| Crystal | Functional | Remark | Barrier height Φ_Bn [eV] |
|---|---|---|---|
| Re(0001)/single-layer ZrNCl contact | ML-r²SCAN+rVV10 with HSE06 band edges | this method failed a lab check | 0.1 |
| NbC(100)/single-layer PbI2 contact | ML-r²SCAN+rVV10 with HSE06 band edges | this method failed a lab check | -0.5 |
| Hf(0001)/single-layer PtSe2 contact | ML-r²SCAN+rVV10 with HSE06 band edges | this method failed a lab check | 1.3 |
| monolayer arsenene on ZrTe2 | ML-r²SCAN+rVV10 with HSE06 band edges | this method failed a lab check | 1.4 |
| Fe(110)/single-layer MoSSe (Se side down) contact | ML-r²SCAN+rVV10 with HSE06 band edges | this method failed a lab check | 0.9 |
| Ag(110)/single-layer antimonene contact | ML-r²SCAN+rVV10 with HSE06 band edges | this method failed a lab check | 0.6 |
| Ca2N/single-layer SnO contact | ML-r²SCAN+rVV10 with HSE06 band edges | this method failed a lab check | 1.6 |
| Cd(10-10)/single-layer ZrNCl contact | ML-r²SCAN+rVV10 with HSE06 band edges | this method failed a lab check | 0.2 |
| Rh(110)/single-layer GaSe contact | ML-r²SCAN+rVV10 with HSE06 band edges | this method failed a lab check | 1.0 |
| monolayer GeS on Y(0001) | ML-r²SCAN+rVV10 with HSE06 band edges | this method failed a lab check | 1.1 |
| MoSi2(110)/single-layer PdS2 contact | ML-r²SCAN+rVV10 with HSE06 band edges | this method failed a lab check | 0.7 |
| NiSi2(110)/single-layer Bi2Se3 contact | ML-r²SCAN+rVV10 with HSE06 band edges | this method failed a lab check | -0.7 |
| monolayer MoSe2 on Nb2CS2 | ML-r²SCAN+rVV10 with HSE06 band edges | this method failed a lab check | 1.6 |
| Ti3C2Cl2/single-layer HfS2 contact | ML-r²SCAN+rVV10 with HSE06 band edges | this method failed a lab check | 0.2 |
| NbN(100)/single-layer SnO contact | ML-r²SCAN+rVV10 with HSE06 band edges | this method failed a lab check | 1.4 |
| Ru(0001)/single-layer GaTe contact | ML-r²SCAN+rVV10 with HSE06 band edges | this method failed a lab check | 0.7 |
| NiSi2(110)/single-layer WS2 contact | ML-r²SCAN+rVV10 with HSE06 band edges | this method failed a lab check | 1.0 |
| Cu3Au(111)/single-layer MoSSe (Se side down) contact | ML-r²SCAN+rVV10 with HSE06 band edges | this method failed a lab check | 0.8 |
| Ir(100)/single-layer GeS contact | ML-r²SCAN+rVV10 with HSE06 band edges | this method failed a lab check | 0.9 |
| monolayer Bi2Se3 on Au(100) | ML-r²SCAN+rVV10 with HSE06 band edges | this method failed a lab check | -0.7 |
| monolayer PtS2 on VTe2 | ML-r²SCAN+rVV10 with HSE06 band edges | this method failed a lab check | 0.7 |
| monolayer PdS2 on NiSi2(110) | ML-r²SCAN+rVV10 with HSE06 band edges | this method failed a lab check | 0.7 |
| CoSi2(110)/single-layer WSe2 contact | ML-r²SCAN+rVV10 with HSE06 band edges | this method failed a lab check | 0.9 |
| Cr(100)/single-layer ZrS2 contact | ML-r²SCAN+rVV10 with HSE06 band edges | this method failed a lab check | 0.7 |
| monolayer WSSe (S side down) on Ti2CCl2 | ML-r²SCAN+rVV10 with HSE06 band edges | this method failed a lab check | 0.7 |
| Nb2CS2/single-layer h-BN contact | ML-r²SCAN+rVV10 with HSE06 band edges | this method failed a lab check | 4.0 |
| monolayer α-In2Se3 (octahedral In down) on Sb(0001) | ML-r²SCAN+rVV10 with HSE06 band edges | this method failed a lab check | -0.4 |
| Ga(010)/single-layer PdSe2 contact | ML-r²SCAN+rVV10 with HSE06 band edges | this method failed a lab check | 0.9 |
| TiN(100)/single-layer BiOCl contact | ML-r²SCAN+rVV10 with HSE06 band edges | this method failed a lab check | -0.6 |
| Ta2Se/single-layer ZrSe2 contact | ML-r²SCAN+rVV10 with HSE06 band edges | this method failed a lab check | 0.2 |
| Ag(100)/single-layer HfS2 contact | ML-r²SCAN+rVV10 with HSE06 band edges | this method failed a lab check | 0.3 |
| Ni(111)/single-layer GeSe contact | ML-r²SCAN+rVV10 with HSE06 band edges | this method failed a lab check | 0.9 |